Machine-learning estimates, not calculations

{"compound": "cubic ZnSe(110) with a rhombohedral CuAlO₂(01-12) overlayer", "method": "ML-predicted r2SCAN+rVV10", "W_sep [J/m^2]": 0.42}
{"compound": "cubic ZnSe(111)B with a cotunnite-type BaH₂(001) overlayer", "method": "ML-predicted r2SCAN+rVV10", "W_sep [J/m^2]": 1.51}
{"compound": "cubic SrCl₂(111) with a hexagonal C(0001) overlayer", "method": "ML-predicted r2SCAN+rVV10", "remark": "this method failed a lab check: work of separation", "W_sep [J/m^2]": 0.05}
{"compound": "TaN(10-11) (P-62m) with a monoclinic CoGe(100) overlayer", "method": "ML-predicted r2SCAN+rVV10", "W_sep [J/m^2]": 2.81}
{"compound": "ε-Ni₃N(10-11) with a tetragonal Sn(100) overlayer", "method": "ML-predicted r2SCAN+rVV10", "W_sep [J/m^2]": 3.14}
{"compound": "NaCl-type ThP(100) with a hexagonal Co(10-10) overlayer", "method": "ML-predicted r2SCAN+rVV10", "W_sep [J/m^2]": 3.16}
{"compound": "TiO₂(101) (I4₁/amd) with a rhombohedral YOF(0001) overlayer", "method": "ML-predicted r2SCAN+rVV10", "W_sep [J/m^2]": 0.61}
{"compound": "Ca(111)/SnO₂(101)", "method": "ML-predicted r2SCAN+rVV10", "remark": "this method failed a lab check: a work of adhesion's change between two substrates", "W_sep [J/m^2]": 4.07}
{"compound": "hexagonal Ti₂AlC(0001) with a cubic YPd₃(110) overlayer", "method": "ML-predicted r2SCAN+rVV10", "W_sep [J/m^2]": 4.31}
{"compound": "trigonal CaCd₂As₂(0001) with a tetragonal Mo₂N(100) overlayer", "method": "ML-predicted r2SCAN+rVV10", "remark": "this method failed a lab check: work of separation", "W_sep [J/m^2]": 1.4}
{"compound": "Fm-3m TaC(100) on P6/mmm LaCu2(10-11)", "method": "ML-predicted r2SCAN+rVV10", "W_sep [J/m^2]": 2.1}
{"compound": "rhombohedral Ba₃As₂O₈(0001) with a trigonal TiTe₂(0001) overlayer", "method": "ML-predicted r2SCAN+rVV10", "remark": "this method failed a lab check: work of separation", "W_sep [J/m^2]": 0.25}